Estimated by a model fitted to DFT

alpha-Al2O3 in R-3c, #167, nearest-neighbor Be(Al)–C(O) pair by estimated HSE => binding energy (positive if they attract) (Be_Al(-1) + C_O(-2) → Be_Al–C_O(-3)) -0.69 eV
α-Ge, nearest-neighbor Au(Ge)–Li(i) pair by surrogate HSE (remark: shallow levels aren't counted) => transition level above valence band (-1/-2) 0.73 eV
α-GaN, nearest-neighbor Cu(Ga)–Na(Ga) pair by surrogate HSE (remark: shallow levels aren't counted) => transition level above valence band (0/-1) 0.83 eV
HfSiO4 in I4_1/amd, #141, nearest-neighbor Ag(Si)–Ti(Si) pair by ML-estimated HSE (remark: shallow levels aren't counted) => transition level below conduction band (+1/0) 6.56 eV
beta-Si3N4, nearest-neighbor C(N)–Sn(Si) pair by estimated HSE (remark: shallow levels aren't counted) => transition level above valence band (+1/0) 1.29 eV
orthorhombic YF3 in Pnma, #62, Ge(i) migration, q=0 by ML-HSE => migration barrier 0.61 eV
zincblende AlAs in F-43m, #216, Ar(i) migration, q=0 by surrogate r²SCAN => migration barrier 1.16 eV
zincite (ZnO), nearest-neighbor Re(Zn)–Ti(Zn) pair by ML-estimated HSE => binding energy (positive if they attract) (Re_Zn(+1) + Ti_Zn(+1) → Re_Zn–Ti_Zn(+2)) -0.3 eV
monoclinic HfO2, nearest-neighbor Be(i)–O(i) pair by ML-predicted HSE => binding energy (positive if they attract) (between neutral defects) 5.38 eV
SiC in P63mc, W migration by the interstitial mechanism, 4H, charge +4 by ML-predicted HSE => migration barrier 2.54 eV
ordered Hf0.5Zr0.5O2 in Pc, #7, nearest-neighbor Si(O)–Sr(Zr) pair, ordered alloy phase by estimated HSE => binding energy (positive if they attract) (Si_O(-1) + Sr_Zr(-2) → Si_O–Sr_Zr(-3)) -0.02 eV
sinoite (Si2N2O), nearest-neighbor C(O)–Fe(Si) pair by surrogate HSE (remark: shallow levels aren't counted) => transition level above valence band (0/-1) 2.43 eV